Estimates, from a fitted model

ML-estimated volume per atom [Å³]:
KI0.5Br0.5, 40.0
Ca2ZnReO6, 11.57
Ge6Lu4Ni7, 15.52
OsPd2, 14.28
TiIr16, 14.25
CeAgS4Ge, 22.9
H10Ge5O4 (I4/mcm), 12.49
CrSbO3, 11.93
HgS0.8Se0.2, 25.4
NaCr(WO4)2, 11.51
Na3Mg2SbO6, 10.87
SrPCO4, 13.55
GdAl2Au5, 17.91
In4H8PSe4N3, 17.47
TlAgP6O16, 13.94
Zn4Dy3Si4, 18.68
Cs3H5Ni (P4/mbm), 22.4
Sb1.96As0.04Pd5, 16.58
HgPbCdCaFe2O6.22, 13.82
Yb5Ga2As6, 23.2
MgHgAsHO5, 11.69
AuF2C2NCl4, 20.5
HgSb2Te6, 31.4
Ca3.72Ce0.28Bi3, 31.9
KZn(NO2)3, 13.23
AuC4ClF10 (P21/c), 14.52
FeH20Se2Rb2O14, 10.64
HfH6Ba4N2Cl4, 19.82
Nd0.4Eu0.6H7P2O10 (Aea2), 10.32
YP2, 20.0
ScAuP, 17.52
Gd0.8Zr0.2H2, 11.71